Estimates, from a fitted model

For each compound: ML-estimated shear modulus [GPa]; ML-estimated thermal conductivity [W/(m K)]; ML-estimated formation energy [eV per atom]
Ba0.92Ni4Sb8.9Sn3.1: 42.8 13.5 -0.32
AlV4N3: 127 15.8 -1.06
Nd5Zn6: 23.7 10.9 -0.37
BaCs2Si4 (Ima2): 11.3 0.88 -0.30
Zr3GeC2: 116 27.0 -1.02
Mn2.43Be0.47Sr0.0816Mg0.0384Al1.98Si3O12: 97 3.74 -3.03
Sm0.1La0.9CrGe3: 52 2.47 -0.52
Cu(BF4)F: 16.3 2.74 -2.54
Ba0.42Ni4Sb9.47Sn2.53: 41.3 12.9 -0.25
Mn3Ni2S8: 37.8 2.58 -0.67
Be3V2H4Se10: 11.9 2.37 -0.54
ZrGaPt4: 80 8.0 -0.89
C2Sn2Y: 42.5 22.0 -0.08
Si4N: 63 22.3 -0.16
CaAl4Fe3Sn3O16: 95 3.77 -2.52
MgHfN2: 154 11.4 -1.69
KNbTe3 (P21/c): 11.5 0.66 -0.69
Ta2S0.46Te0.46: 49.8 3.40 -0.48
MnCS3: 19.9 3.16 -0.44
Fe2YbTi3F21: 21.4 1.92 -3.34
Sr2.96Hf2.04Ge4: 40.1 2.22 -0.69
LaMn4Al8: 71 8.4 -0.33
Sm2Ce3Cu9P7: 54 1.52 -0.89
La0.29Dy1.71Zr2O7: 90 1.62 -3.84
Ce3Ni2: 13.9 1.45 -0.33
NiCoI4: 9.8 1.46 -0.34
Ag3ScF6: 13.1 0.89 -2.36
CaH4SeO6: 16.9 1.37 -1.48
Ti6GaSiC4: 134 26.8 -0.90
Cr3In4N7: 108 10.2 -0.36
MoNbMn (Im-3m): 88 27.9 -0.10
CsEu3F10: 25.2 2.07 -3.94